Estimates for ideal, clean interfaces

| formula | method | ideal work of separation [J m-2] |
|---|---|---|
| Pt2Si3(0001) with a Zr3AlN(010) overlayer | ML-r²SCAN+rVV10 | 4.26 |
| P-3m1 MgCl2(0001) on P3m1 CuScS2(11-20) | ML-r²SCAN+rVV10 | 0.25 |
| FeNi3(111) with a Cu3Al(001) overlayer | ML-r²SCAN+rVV10 | 4.06 |
| titanium nitride (100) with a copper diselenide (101) overlayer | ML-r²SCAN+rVV10 | 1.21 |
| ruthenium diarsenide (010) with a rhombohedral lanthanum aluminate (0001) overlayer | ML-r²SCAN+rVV10 | 1 |
| barium hexafluorogermanate (01-12) with a lanthanum oxyorthosilicate (10-1) overlayer | ML-r²SCAN+rVV10 | 0.68 |
| P63/mmc Nb4AlC3(0001) on P63/mmc Hf(0001) | ML-r²SCAN+rVV10 | 4.81 |
| calcium carbonate (0001) with a boron(10-11) overlayer | ML-r²SCAN+rVV10 | 1.81 |